Estimated by a model fitted to DFT

4H-SiC in P63mc, Ag_C-As_Si complex by ML-predicted HSE06 (remark: shallow levels aren't counted) -> transition level above valence band (+2/+1) 0.33 eV